Estimates for ideal, clean interfaces

* Nb3Te4(10-10) grown on RbI(110): ML-estimated r²SCAN+rVV10 (remark: this method failed a lab check: work of separation) interface separation energy 0.5 J m-2
* I4/mmm SrGa4(101) on R-3m As(0001): ML-estimated r²SCAN+rVV10 interface separation energy 0.8 J m-2
* YSe(100) grown on Ag(100): ML-estimated r²SCAN+rVV10 interface separation energy 1.3 J m-2
* TiB(001) grown on AgGaSe2(101): ML-estimated r²SCAN+rVV10 (remark: this method failed a lab check: work of separation) interface separation energy 2.7 J m-2
* Ag2GeS3(110) grown on MnTe(10-10): ML-estimated r²SCAN+rVV10 interface separation energy 0.6 J m-2
* CuPd(110)/V-terminated cubic perovskite-structured SrVO3(001) interface: ML-estimated r²SCAN+rVV10 (remark: this method has passed no lab check, and failed one on pairs that react) work of interfacial separation per unit area 1.5 J m-2
* Cu(100) grown on Sr3Sn2O7(100): ML-estimated r²SCAN+rVV10 (remark: this method failed a lab check: work of separation) interface separation energy 0.9 J m-2
* PdCoO2(0001) grown on ZnO(10-10): ML-estimated r²SCAN+rVV10 (remark: this method failed a lab check: work of separation) interface separation energy 2.4 J m-2